Estimates, from a fitted model

For each compound: ML-estimated shear modulus [GPa]; ML-estimated θ_D [kelvin]; ML-estimated atomic volume Ω [Å³]; ML-estimated thermal conductivity [W/(cm K)]
SrAs: 24.5, 252, 30.7, 0.021
Pt12Pr11Sn16: 40.1, 227, 22.9, 0.072
LaAl₀.₆Ni₄.₄: 57, 364, 14.69, 0.21
CuI₂: 8.8, 134, 32.1, 0.015
Sr₂Ti₅CuNiO₁₄: 80, 529, 11.02, 0.022
GaAl3: 28.7, 361, 17.02, 1.3
CaMnMo₂O₆ (No. 15): 62, 450, 11.78, 0.038
GaW3CN: 157, 431, 12.05, 0.19
Ge₂N₂S: 51, 442, 16.04, 0.18
CPdTi₂ (No. 194): 71, 427, 13.25, 0.20
Gd4TiIr3O14: 67, 385, 12.35, 0.030
Ta₂ZnC: 109, 381, 14.03, 0.26
CaYbGa₄Re₂: 48.3, 252, 18.31, 0.073
Na₀.₉₈Ca₀.₀₂Al₀.₉₆₈Mg₀.₀₃₂Si₂O₆: 84, 768, 10.07, 0.059
RbNdHgSe₃: 16.0, 161, 30.2, 0.0066
EuGa₅CoAs₆Rh₃: 51, 295, 17.97, 0.022